{"formula": "KHAs3", "sg": "Fmmm", "xc": "ML-r²SCAN+rVV10 shifted to the HSE06 gap", "zero-frequency electronic refractive index": 2.8}
{"formula": "ScFeO2Se", "sg": "P4mm", "xc": "ML-r²SCAN shifted to the HSE06 gap", "zero-frequency electronic refractive index": 2.6}
{"formula": "Sr2BiNbO6", "sg": "Pn-3", "xc": "ML-r²SCAN shifted to the HSE06 gap", "zero-frequency electronic refractive index": 2.2}
{"formula": "Rh5CsS8", "sg": "C2/m", "xc": "ML-r²SCAN shifted to the HSE06 gap", "zero-frequency electronic refractive index": 3.6}
{"formula": "GaIBr4", "sg": "C2/c", "xc": "ML-r²SCAN+rVV10 shifted to the HSE06 gap", "zero-frequency electronic refractive index": 2.0}
{"formula": "C9H16O5Se", "sg": "P21", "xc": "ML-r²SCAN+rVV10 shifted to the HSE06 gap", "zero-frequency electronic refractive index": 1.7}
{"formula": "YAlIn2Te6", "sg": "C2/c", "xc": "ML-r²SCAN+rVV10 shifted to the HSE06 gap", "zero-frequency electronic refractive index": 2.9}
{"formula": "CaSi2S5", "sg": "Amm2", "xc": "ML-r²SCAN shifted to the HSE06 gap", "zero-frequency electronic refractive index": 2.2}
{"formula": "CeKRbBr6", "sg": "P-31c", "xc": "ML-r²SCAN+rVV10 shifted to the HSE06 gap", "zero-frequency electronic refractive index": 1.8}
{"formula": "In3Zn2ScHfO10", "sg": "P-1", "xc": "ML-r²SCAN shifted to the HSE06 gap", "zero-frequency electronic refractive index": 2.0}
{"formula": "La2CeCs2S6", "sg": "C2/m", "xc": "ML-r²SCAN+rVV10 shifted to the HSE06 gap", "zero-frequency electronic refractive index": 2.1}
{"formula": "US2Br2", "sg": "P-1", "xc": "ML-r²SCAN+rVV10 shifted to the HSE06 gap", "zero-frequency electronic refractive index": 2.1}
{"formula": "Mo2CaLi2O8", "sg": "P-1", "xc": "ML-r²SCAN shifted to the HSE06 gap", "zero-frequency electronic refractive index": 1.9}
{"formula": "Mg4NaSb3", "sg": "R-3m", "xc": "ML-r²SCAN+rVV10 shifted to the HSE06 gap", "zero-frequency electronic refractive index": 3.1}
{"formula": "C2Li6MnO6", "sg": "P21/c", "xc": "ML-r²SCAN+U+rVV10 shifted to the HSE06 gap", "zero-frequency electronic refractive index": 1.7}
{"formula": "PtLi6Na2O6", "sg": "P-1", "xc": "ML-r²SCAN shifted to the HSE06 gap", "zero-frequency electronic refractive index": 1.9}